At the ML-r2SCAN level, HfRhIrGa in F$\bar{4}$3m shows a F$_{vib}$(600 K) of -185 meV/atom.

At the ML-r2SCAN level, V4ZnMo3 in Pmmm shows a Poisson ratio (ν) of 0.338.